Approximate values from a learned model for real and hypothetical materials.

ML-r²SCAN predicts that SrTiN3 in Cmcm, orthorhombic has a mean interband ε2 from 800 to 2500 nm of 8.6.
ML-r²SCAN predicts that La2IrPd3Al4 in P1, triclinic has a mean interband ε2 from 800 to 2500 nm of 42.0.
ML-r²SCAN gives Pt2Al3 in P-3m1, trigonal a mean interband ε2 from 800 to 2500 nm of 10.5.
ML-r²SCAN predicts that CaSeMgSn in F-43m, cubic has a mean interband ε2 from 800 to 2500 nm of 9.7.
ML-r²SCAN predicts that SrAg3S6 in P63/mcm, hexagonal has a mean interband ε2 from 800 to 2500 nm of 6.2.
ML-r²SCAN gives In3Nb5S8 in R-3m, rhombohedral a mean interband ε2 from 800 to 2500 nm of 17.0.
ML-r²SCAN predicts that Ba2MgCuSb4Au2 in P-3m1, trigonal has a mean interband ε2 from 800 to 2500 nm of 11.3.
ML-r²SCAN predicts that BiRhIr in I4mm, tetragonal has a mean interband ε2 from 800 to 2500 nm of 40.6.
ML-r²SCAN gives Fe3Si3Pd17 in Cm, monoclinic a mean interband ε2 from 800 to 2500 nm of 48.8.
ML-r²SCAN predicts that CuAu3Pd4 in R-3m, rhombohedral has a mean interband ε2 from 800 to 2500 nm of 29.6.
ML-r²SCAN predicts that La3Pt7Cu4 in C2/m, monoclinic has a mean interband ε2 from 800 to 2500 nm of 37.0.
ML-r²SCAN predicts that BaNiAgP in P4/nmm has a mean interband ε2 from 800 to 2500 nm of 22.6.